ML estimates for possibly hypothetical materials (not first-principles results)

Compound & Symmetry & System & Functional & Remark & Result \\
\hline
crystalline NbZr/a-Al2O3 interface & - & - & ML-r2SCAN meta-GGA & a learned potential made the glass; this method failed a lab check & effective work function 3.7 eV \\
intermetallic BaCu5Al & I-4m2, No. 119 & - & ML-r2SCAN meta-GGA & - & plasma frequency 4.0 eV \\
Pt3Pb in contact with GaN (000-1) & - & - & ML-r2SCAN meta-GGA & - & γ_int 0.4 J/m2 \\
BaAgBSe3 & C2/m & - & ML-r²SCAN+rVV10 & - & electron effective mass m* 0.6 m0 \\
amorphous Ge25Sb51Se24 & - & - & ML-r²SCAN with HSE06's shift & a learned potential made the glass; this method failed a lab check & estimated optical gap E_opt from Tauc extrapolation 0.3 eV \\
ordered Sr0.2Ca0.8Po & C2/m, No. 12 & - & ML-r²SCAN+rVV10 & - & electron effective mass m* 0.4 m0 \\
Al3In4B2As9 & P-1, No. 2 & Al_In defect & ML-r²SCAN with HSE06 band edges & further charges may be stable & trap level E_t − E_v (+/0) 0.0 eV \\
PbHfO3/SrxPb1−xHfO3 (x = 0.5) interface, strained to KTaO3 (001) & - & - & an ML model of a dielectric-dependent hybrid with spin–orbit coupling & this method failed a lab check & valence band lineup (first layer measured from the second layer) 0.0 eV \\
Rb6NpCuPb5S14 & P21, No. 4 & - & ML-HSE06 hybrid DFT & - & estimated VBM–CBM gap 1.1 eV \\
Pd dissolved in Mo at 750 K & - & - & ML-r2SCAN meta-GGA & - & grain boundary segregation free energy -1.1 eV \\
CaIn(HSbO4)(SbO4)·2H2O & P21 & - & ML-r²SCAN+rVV10 & - & estimated VBM–CBM gap 3.0 eV \\
Sn dissolved in Ta at 550 K & - & - & ML-r2SCAN meta-GGA & - & grain boundary segregation free energy -0.4 eV \\
RuGa in contact with Ge (100) & - & - & ML-r²SCAN with HSE06 band edges & this method failed a lab check & barrier height Φ_Bn 0.7 eV \\
MgCl2 (0001)/GaAs (111)A, coincidence cell 2 & - & - & ML-r²SCAN+rVV10 with HSE06 band edges & - & valence band lineup (film measured from the substrate) -4.6 eV \\
ZrSc3TaSi3Pd6 & Cmcm, No. 63 & - & ML-DFT (PBEsol) & - & estimated VBM–CBM gap 0.0 eV \\
Zr4AlMoCN7 & P3m1, No. 156 & - & ML-DFT (PBEsol) & - & formation energy -1.2 eV per atom \\
amorphous B0.71Ca0.29O0.301N0.703 & - & - & ML-r²SCAN+rVV10 & a learned potential made the glass & Young's modulus 88 GPa \\
SbInSe3 & P321, No. 150 & temp. 300 K & ML-r²SCAN+rVV10 & - & lattice thermal conductivity κ_pure of isotopically pure material 1.0 W/m·K \\
Mg(BF4)F & C2/c, No. 15 & - & ML-r2SCAN meta-GGA & - & valence-band hole effective mass 11 m0 \\
NaYS2 (10-14) on a polar orthorhombic ZrO2 (210) substrate, coincidence cell 2 & - & - & ML-r²SCAN+rVV10 & this method failed a lab check & interfacial work of separation 1.2 J/m2 \\
bilayer PbBi2Te4 & - & - & ML-r²SCAN+rVV10 & this method failed a lab check & work of adhesion 0.31 J/m2 \\
TaN (110)/1L PdSe2 contact & - & - & ML-r²SCAN+rVV10 & - & W_ad (unrelaxed) 4.7 J/m2 \\
intermetallic La4ScPt2Au & P4/mmm, No. 123 & - & ML-r2SCAN meta-GGA & without LO-TO splitting & top zone-centre optical mode 157 cm⁻¹ \\
lanthanum scandium palladium silicide La2ScPd4Si3 & P-4m2, No. 115 & - & ML-r2SCAN meta-GGA & - & formation energy -0.9 eV per atom \\
SrSn (010)/ZnO (11-20) contact & - & - & ML-r²SCAN+rVV10 with HSE06 band edges & this method failed a lab check & barrier height Φ_Bn -0.2 eV \\
InxGa1−xAs (x = 0.3125)/Si1−xGex (x = 0.875) interface, strained to InP (001) & - & - & ML-HSE06 with spin–orbit coupling & this method failed a lab check & conduction band lineup (second layer measured from the first layer) 0.1 eV \\
amorphous P21Te79 & - & - & ML-r²SCAN with HSE06's shift & a learned potential made the glass; this method failed a lab check & estimated optical gap E_opt from Tauc extrapolation 0.5 eV \\
Na3TaGa2S7 & Fdd2 & S vacancy, in the growth that favours it most & ML-r²SCAN+rVV10 with HSE06 band edges & further charges may be stable & midgap formation energy 1.6 eV \\
yttrium platinum boride YPt3B & P6/mmm, No. 191 & - & ML-r2SCAN meta-GGA & - & bulk resistivity at room temperature 21 micro-ohm cm \\
hafnium palladium selenide HfPdSe4 & P-3m1, No. 164 & - & ML-HSE06 hybrid DFT & - & estimated VBM–CBM gap 0.0 eV \\
AlP1−xSbx (x = 0.1875)/ZnS1−xTex (x = 0.5625) interface, strained to GaAs (110) & - & - & ML-HSE06 with spin–orbit coupling & this method failed a lab check & valence band lineup (first layer measured from the second layer) 0.0 eV \\
Ru5Si3 (110) on a tetragonal BaTiO3 (210) substrate & - & - & ML-r²SCAN+rVV10 & this method failed a lab check & interfacial work of separation 1.8 J/m2 \\